Predictions of a model fitted to DFT for materials that may not exist.

At the ML-HSE06 level, Na22Cu4Te13 (P-1) shows a predicted E_gap of 1.99 eV.
At the ML-HSE06 level, Y6C2O (C2/m) shows a predicted E_gap of 0.00 eV.
At the ML-HSE06 level, RaCd2Tc3O9 (Imma) shows a predicted E_gap of 2.52 eV.
According to ML-HSE06, CsBiWO6 (Imma) has a predicted E_gap of 2.40 eV.
According to ML-DD-RSH-CAM with spin-orbit coupling, IrS2 (Pnma) has a predicted E_gap of 1.04 eV.
At the ML-HSE06 level, Ba4Ca11Zn4Au3 (Fm-3m) shows a predicted E_gap of 0.00 eV.
At the ML-HSE06 level, C15H18N2O4 (P-1) shows a predicted E_gap of 3.62 eV.
At the ML-HSE06 level, Ta3In21Ir3N2O28 (F-43m) shows a predicted E_gap of 0.04 eV.